{"compound": "Cu2Ni2Bi2S3O6", "space_group": "Cmmm", "method": "ML-r²SCAN", "mean linear thermal expansion at 300 K [ppm/K]": 10.0}
{"compound": "orthorhombic dicobalt phosphide (Co2P)", "space_group": "Pnnm, no. 58", "method": "ML-r²SCAN", "mean linear thermal expansion at 300 K [ppm/K]": 11.4}
{"compound": "orthorhombic PrRuO3", "space_group": "Pnma, no. 62", "method": "ML-r2SCAN, quasi-harmonic to first order", "mean linear thermal expansion at 300 K by r2SCAN [10⁻⁶/K]": 6.5}
{"compound": "orthorhombic BiSc3Se2", "space_group": "Immm, no. 71", "method": "ML-r2SCAN, quasi-harmonic to first order", "mean linear thermal expansion at 300 K by r2SCAN [10⁻⁶/K]": 14.5}
{"compound": "trigonal Hf6ZrTiS16", "space_group": "P3, no. 143", "method": "ML-r2SCAN, quasi-harmonic to first order", "mean linear thermal expansion at 300 K by r2SCAN [10⁻⁶/K]": 13.5}
{"compound": "cubic Hf3VCo2C12", "space_group": "Pm-3m, no. 221", "method": "ML-r2SCAN, quasi-harmonic to first order", "mean linear thermal expansion at 300 K by r2SCAN [10⁻⁶/K]": 6.1}
{"compound": "Zr4Be3AlSi4", "space_group": "I-42d", "method": "ML-r²SCAN", "mean linear thermal expansion at 300 K [ppm/K]": 8.1}
{"compound": "hexagonal iron disilicide (FeSi2)", "space_group": "P6_222, no. 180", "method": "ML-r2SCAN, quasi-harmonic to first order", "mean linear thermal expansion at 300 K by r2SCAN [10⁻⁶/K]": 7.9}